Machine-learning estimates, not calculations

| crystal | functional | remark | result |
|---|---|---|---|
| MgI₂(0001) with a NdCd(111) overlayer | estimated r2SCAN+rVV10 | this method failed a lab check: work of separation | work per unit area to separate the interface into two free surfaces 0.43 J/m² |
| B-ended VB₂(0001) (aluminium diboride structure)/Os(0001) interface | estimated r2SCAN+rVV10 | this method has passed no lab check, and failed one on pairs that react | reversible work per unit area to separate the interface into two free surfaces 4.61 J/m² |
| LaAlO₃(101̄4) (rhombohedral perovskite structure)/V(110) interface | estimated r2SCAN+rVV10 | this method failed a lab check: a work of adhesion's change between two substrates | reversible work per unit area to separate the interface into two free surfaces 2.37 J/m² |
| InTaO₄(010) (wolframite structure)/Tl(0001) interface | estimated r2SCAN+rVV10 | this method failed a lab check: a work of adhesion's change between two substrates | reversible work per unit area to separate the interface into two free surfaces 0.71 J/m² |
| I4/mmm WSi2(001) on Cmc21 Si2N2O(110) | estimated r2SCAN+rVV10 | this method failed a lab check: work of separation | work per unit area to separate the interface into two free surfaces 2.15 J/m² |
| I4/mmm Bi2O2Se(101) on I-42d ZnGeP2(110) | estimated r2SCAN+rVV10 | - | work per unit area to separate the interface into two free surfaces 0.47 J/m² |
| Zn(0001) with a TiSi₂(021) [Cmcm] overlayer | estimated r2SCAN+rVV10 | - | work per unit area to separate the interface into two free surfaces 1.55 J/m² |
| ThS₂(001) with a CsF(100) overlayer | estimated r2SCAN+rVV10 | - | work per unit area to separate the interface into two free surfaces 0.86 J/m² |
| ScPt₃(100) with a Ti₅Te₄(110) overlayer | estimated r2SCAN+rVV10 | - | work per unit area to separate the interface into two free surfaces 2.33 J/m² |
| Rb₂ZnCl₄(011) with a Re(101̄0) overlayer | estimated r2SCAN+rVV10 | this method failed a lab check: work of separation | work per unit area to separate the interface into two free surfaces 0.56 J/m² |
| C2/m NbTe2(20-1) on Cmc21 Mg2PN3(100) | estimated r2SCAN+rVV10 | this method failed a lab check: work of separation | work per unit area to separate the interface into two free surfaces 0.52 J/m² |
| TlF₃(010) with a TiN(100) overlayer | estimated r2SCAN+rVV10 | this method failed a lab check: work of separation | work per unit area to separate the interface into two free surfaces 4.06 J/m² |
| Cmcm ScGe2(021) on Fm-3m LiI(110) | estimated r2SCAN+rVV10 | this method failed a lab check: work of separation | work per unit area to separate the interface into two free surfaces 0.48 J/m² |
| SnS₂(0001) with an YCu₅(101̄0) overlayer | estimated r2SCAN+rVV10 | this method failed a lab check: work of separation | work per unit area to separate the interface into two free surfaces 2.58 J/m² |
| MgGeN₂(010) with an Ir(110) overlayer | estimated r2SCAN+rVV10 | this method failed a lab check: work of separation | work per unit area to separate the interface into two free surfaces 2.78 J/m² |
| BaNiF₆(112̄0) with an Y₂SiO₅(101̄) overlayer | estimated r2SCAN+rVV10 | - | work per unit area to separate the interface into two free surfaces 0.98 J/m² |